Output of a DFT surrogate for materials that may not exist

1. non-crystalline (Sc2O3)0.473(SiO2)0.45(Al2O3)0.078: ML-DFT-r2SCAN (remark: a learned potential made the glass) estimated gap with tail states 4.25 eV
2. I41/a BaWO4(001) on Pa-3 SrN2O6(100): ML-r²SCAN+rVV10 with HSE06 band edges valence offset (film less substrate) 0.84 eV
3. cubic Mn (I-43m, #217), dilute Bi impurity: ML-DFT-r2SCAN heat of solution from its element 0.65 eV
4. interface of CdSe0.375Te0.625 with Hg0.625Mg0.375Te, strained to CdTe (001): ML-HSE06 with spin–orbit coupling (remark: this method failed a lab check) electron barrier from the first layer into the second -0.12 eV
5. orthorhombic cadmium diphosphide (100) on top of cubic barium zirconate (110), coincidence cell 2: ML-r²SCAN+rVV10 with HSE06 band edges valence offset (film less substrate) 2.52 eV
6. ScBiO3 (Pnma): ML-PBE0 electronic permittivity 5.38
7. rhombohedral Li2Cd3F8 (R-3, #148): ML-DFT-r2SCAN (remark: without LO-TO splitting) highest zone-center phonon frequency 494 cm-1
8. NaNbO3/CaHf0.25Sn0.75O3 on LaAlO3(001): an ML model of a dielectric-dependent hybrid with spin–orbit coupling (remark: this method failed a lab check) hole barrier from the first layer into the second 0.44 eV
9. Pr2Ti2Si2NiSb4 (P4/nmm), (101) surface: ML-DFT-r2SCAN surface energy 1.01 J/m2
10. tetragonal Na2Hg2AsPS8 (I-4, #82): ML-DD-RSH-CAM with spin-orbit coupling estimated band gap 3.34 eV
11. rhombohedral CuCa5Au6 (R3m, #160): ML-DFT-r2SCAN plasma frequency 4.63 eV
12. interface of InAs0.6875N0.3125 with Al0.9375Ga0.0625As, strained to GaSb (001): ML-HSE06 with spin–orbit coupling (remark: this method failed a lab check) hole barrier from the first layer into the second 0.14 eV
13. trigonal La6Al2SiS14 (P3, #143), temperature: 300 K: ML-DFT-r2SCAN isotopically pure lattice thermal conductivity 2.12 W/(m K)
14. monoclinic C8H10Cl2MnS4O2(110) slab (C2/c, #15), from the bulk band edges: ML-DFT-HSE06 ionization energy 6.05 eV
15. interface of Zn0.8125Cd0.1875S0.625Se0.375 with In0.125Ga0.875As0.875P0.125, strained to GaAs (001): ML-HSE06 with spin–orbit coupling (remark: this method failed a lab check) electron barrier from the first layer into the second -0.08 eV
16. interface of potassium tantalate with strontium zirconate, strained to BaTiO3 (001): an ML model of a dielectric-dependent hybrid with spin–orbit coupling (remark: this method failed a lab check) hole barrier from the first layer into the second 0.28 eV
17. cubic platinum (100)/cubic NdPdBi (110) contact: ML-r²SCAN+rVV10 with HSE06 band edges (remark: this method failed a lab check; 4f levels left out) electron barrier 0.26 eV
18. monoclinic Pd(BrO3)2 (P21/c, #14), palladium diffusion via vacancies, ion charge: 2, path: the easiest: ML-r²SCAN+rVV10 on a learned potential's paths migration barrier 2.11 eV
19. O-terminated diamond (111)/ZrNi2Si2 interface: ML-DFT-r2SCAN interface energy -5.25 J/m²
20. hexagonal TiAs2 (P6/mmm, #191): ML-r²SCAN, quasi-harmonic to first order mean linear thermal expansion at 300 K by r2SCAN 11.8 10⁻⁶/K
21. interface of GaAs0.6875P0.3125 with GaAs0.1875P0.8125, strained to GaAs (001): ML-HSE06 with spin–orbit coupling (remark: this method failed a lab check) electron barrier from the first layer into the second -0.06 eV
22. amorphous In68Al20Si12 oxide: ML-r²SCAN+rVV10 (remark: a learned potential made the glass) Young's modulus 107 GPa
23. monoclinic SrMg3Ge4O12 (P2/c, #13): ML-DFT-HSE06 estimated band gap 5.03 eV
24. β-Al0.25In0.5Ga1.25O3/β-Al1.5In0.5O3 on β-Al1.25In0.5Ga0.25O3(−201): an ML model of a dielectric-dependent hybrid with spin–orbit coupling (remark: this method failed a lab check) hole barrier from the first layer into the second 0.45 eV
25. GaAs0.625P0.125Sb0.25/AlP on GaAs(110): ML-HSE06 with spin–orbit coupling (remark: this method failed a lab check) hole barrier from the first layer into the second 1.29 eV
26. tetragonal Eu2AuPb (P4/mmm, #123), neutral europium vacancy, europium-rich environment: ML-DFT-r2SCAN formation energy 2.32 eV
27. tetragonal Pd4Pt4Mg (I4/mmm, #139): ML-DFT-r2SCAN shear modulus 67 GPa
28. WMoCo2P4 (P-6m2): ML-DFT-r2SCAN shear modulus 138 GPa
29. boron arsenide (001)/Nb2AlC interface: ML-DFT-r2SCAN interface energy 0.71 J/m²
30. triclinic (As4S5)(S8)3 (P1, #1), nitrogen on the sulfur site: an ML model of the study of a defect (r²SCAN+rVV10, against HSE06's band edges) (remark: further charges may be stable) defect's formation energy in mid-gap, under the growth that favours it 2.57 eV
31. orthorhombic Zr3AlN (001)/orthorhombic neodymium orthoborate (101): ML-r²SCAN+rVV10 (remark: this method failed a lab check) work of separation 1.39 J/m²
32. cubic Y3PS3 (Pm-3m, #221): ML-DFT-r2SCAN estimated band gap 0.40 eV